Formula, Space group, System, Method, Remark, Result
cubic Nd2Mn2NiPtO10, "I23, #197", -, ML-r2SCAN+U, without LO-TO splitting, highest Γ-point phonon frequency 689 cm^-1
orthorhombic HBa2O5, "Cmcm, #63", -, ML-r²SCAN, -, ρ(300 K) 82 μΩ-cm
Fe(110) on TeO2(100), -, -, ML-r2SCAN+rVV10, this method failed a lab check, interfacial work of separation 2.3 J/m^2
La2(SO4)3, R-3c, "(11-23) surface, from the bulk band edges", ML-HSE, -, ionization potential 8.6 eV
rhombohedral Li2Sr2MgSn2Te6, "R3m, #160", -, ML-r²SCAN, -, high-frequency dielectric constant ε_∞ (r2SCAN) 10
InTe(111) on top of PtTe2(0001), -, -, ML-r2SCAN+rVV10, this method failed a lab check, interfacial work of separation 0.6 J/m^2
tetragonal ScTiPt2, "I4/mmm, #139", -, ML-r²SCAN, -, formation energy -1.1 eV per atom
KTaO3/LaAl0.5In0.5O3 on NdGaO3(001), -, -, an ML model of a dielectric-dependent hybrid + spin-orbit coupling, this method failed a lab check, valence band discontinuity ΔE_v (positive if higher in the first layer) -0.1 eV
trigonal Cs2GeF6, "P-3m1, #164", -, ML-r²SCAN, -, CBM effective mass 0.6 m0
"amorphous Co–Fe–P–Te (39 at.% Co, 38 at.% Fe, 13 at.% P and 10 at.% Te)", -, -, ML-r²SCAN, a learned potential made the glass; the modulus is about 15% above a fully relaxed glass's, modulus of elasticity in tension 119 GPa
monoclinic Ga2Si5O13, "C2/c, #15", -, ML-HSE, -, predicted bandgap 6.4 eV
(01-12)-oriented rhombohedral Ca3Ni2O6 surface, "R-3c, #167", from the bulk band edges, ML-r2SCAN+U, -, ionization potential 4.0 eV
rhombohedral Ba2Au6SiAl, "R-3m, #166", -, ML-r²SCAN, -, predicted bandgap 0.0 eV
In6Ga8Ag9Sb, C2/m, -, ML-r²SCAN, -, plasma frequency ω_p 5.3 eV
monoclinic Sr3Al2P4, "C2/c, #15", C incorporated on the P sublattice (CP), ML-r2SCAN with HSE06 band edges, further charges may be stable, acceptor level (0/1-) above E_v 0.5 eV
TaNiGa, Cmcm, (010) surface, ML-r²SCAN, -, work function φ 4.7 eV
(101)-oriented orthorhombic YRhCd surface, "Pnma, #62", -, an ML model of the study of adsorption in HSE06 (starting from r2SCAN's structures), -, E_ads of H2O (HSE06) -0.7 eV
Nd2O2Se(0001)/CaSb2O6(10-11), -, -, ML-r2SCAN+rVV10 with HSE06 band edges, 4f levels left out, valence band discontinuity ΔE_v (positive if higher in the film) 3.0 eV
PdSGaNb, P21, (100) surface, ML-RPBE, -, DFT-RPBE CH3 adsorption energy 0.9 eV
orthorhombic CdZn2S3, "Fdd2, #43", -, ML-r2SCAN+D3, -, B_0 72 GPa
orthorhombic MgCoCrS4, "Imma, #74", -, ML-G0W0 with spin-orbit coupling, -, predicted bandgap 1.6 eV
orthorhombic GeS2, "Fdd2, #43", Al incorporated on the Ge sublattice (AlGe), ML-HSE, further charges may be stable, acceptor level (0/1-) above E_v 0.8 eV
monoclinic Sc5Cd2Sn4Sb4As, "Pm, #6", -, ML-r²SCAN, -, formation energy -0.6 eV per atom
BeGaAsSe, P2221, (110) surface, ML-r2SCAN+rVV10, -, ionization potential 5.6 eV